Machine-learning estimates, not calculations

Crystal	Functional	Remark	Result
film of Fe(110) on Al-terminated AlB$_{2}$(0001)	ML-r²SCAN+rVV10	this method has passed no lab check, and failed one on pairs that react	work of interfacial separation per unit area 4.39 J m-2
K$_{2}$S$_{3}$(100) [Cmc2$_{1}$]/LiTa$_{3}$O$_{8}$(110) [C2/c] interface	ML-r²SCAN+rVV10	-	interface separation energy 0.56 J m-2
ScSb(100) [Fm-3m]/CaCd$_{2}$As$_{2}$(10-11) [P-3m1] interface	ML-r²SCAN+rVV10	this method failed a lab check: work of separation	interface separation energy 0.75 J m-2
P4/mmm BaNb4O6(001) on Fd-3m YRh2(100)	ML-r²SCAN+rVV10	-	interface separation energy 2.13 J m-2
LiBr(100) [Fm-3m]/Cu$_{3}$VSe$_{4}$(100) [P-43m] interface	ML-r²SCAN+rVV10	-	interface separation energy 0.61 J m-2
LaRh(010) [Cmcm]/Nb$_{2}$C(011) [Pnma] interface	ML-r²SCAN+rVV10	-	interface separation energy 2.33 J m-2
Ca$_{2}$SnO$_{4}$(010) [Pbam]/GdTaO$_{4}$(001) [P2/c] interface	ML-r²SCAN+rVV10	-	interface separation energy 1.58 J m-2
film of Pd(111) on NaF(110)	ML-r²SCAN+rVV10	this method failed a lab check: a work of adhesion's change between two substrates	work of interfacial separation per unit area 0.63 J m-2
Ir(110) [Fm-3m]/NaI(100) [Fm-3m] interface	ML-r²SCAN+rVV10	this method failed a lab check: work of separation	interface separation energy 0.84 J m-2
Au(100) [Fm-3m]/LaPb$_{3}$(100) [Pm-3m] interface	ML-r²SCAN+rVV10	-	interface separation energy 2.32 J m-2
CdTe(110) [F-43m]/Ca$_{3}$WO$_{6}$(010) [P2$_{1}$/c] interface	ML-r²SCAN+rVV10	-	interface separation energy 0.5 J m-2
TaB(001) [Cmcm]/ScPdSb(110) [F-43m] interface	ML-r²SCAN+rVV10	this method failed a lab check: work of separation	interface separation energy 2.72 J m-2